ML-r2SCAN+U and HSE06 predicts that Cd$_{3}$SF$_{5}$ [No. 12] has an electronic dielectric constant of 2.96.
ML-r2SCAN+rVV10 with HSE06 band edges predicts that rhombohedral Y$_{6}$WO$_{12}$ (11$\bar{2}$0)/trigonal MgAl$_{2}$C$_{2}$ (0001) has a VBM of Y$_{6}$WO$_{12}$ relative to MgAl$_{2}$C$_{2}$ of -3.01 eV.
ML-r²SCAN gives Li2TmGa [P-43m] a formation energy of -0.37 eV atom⁻¹.
ML-r²SCAN gives a neutral vacancy on the Ta sublattice (VTa) in CaTa$_{2}$Ni$_{4}$ [No. 123] (Ta-rich) an energy of formation of 2.77 eV.
ML-r²SCAN gives Bi solute in Cu at 500 K a segregation free energy at grain boundaries (ΔF$_{seg}$) of -1.04 eV.
ML-r2SCAN+rVV10 gives cubic Ir (100) on tetragonal Mo$_{2}$B (001) (remark: this method failed a lab check) a W$_{sep}$ of 6.96 J/m2.
an ML model of a learned potential predicts that amorphous arsenic-antimony-selenium (16 at.% As, 18 at.% Sb and 66 at.% Se) has a mass per unit volume of 4.74 g/cc.
ML-r²SCAN predicts that PdAu$_{5}$Zn$_{6}$ [No. 71] has a predicted electronic band gap of 0.00 eV.
ML-r²SCAN gives the Cu–In exchange defect in ZrCuIn$_{2}$ [No. 1] (charge: 0) a defect formation energy E$_{form}$ of a closely spaced antisite pair of 0.87 eV.
ML-r2SCAN+rVV10 predicts that RbKBr$_{2}$ [No. 141] has a bulk modulus B of 15.7 GPa.
ML-r2SCAN+rVV10 predicts that Bi(0001) on MoB(110) (α-MoB structure) (remark: this method failed a lab check) has a W$_{sep}$ of 1.15 J/m2.
ML-r²SCAN gives the (01-12) surface of SrGeF6 [R-3] a surface formation energy of 0.31 J/m2.